At the ML-HSE06 level, the (001) surface of SrGeN2 (I-42d) (from the bulk band edges) shows a valence band maximum below the vacuum level of 4.85 eV.

At the ML-r²SCAN+rVV10 level, a (101)-oriented olivine-type Ca2GeS4 surface (from the bulk band edges) shows a valence band maximum below the vacuum level of 6.16 eV.

According to ML-r²SCAN, a (010)-oriented ordered Rb2SrTa1.5Nb0.5O7 surface (P1) (from the bulk band edges) has a valence band maximum below the vacuum level of 4.37 eV.

According to ML-HSE06, a (1-10)-oriented C9H8ClNO3 surface (P-1) (from the bulk band edges) has a valence band maximum below the vacuum level of 6.10 eV.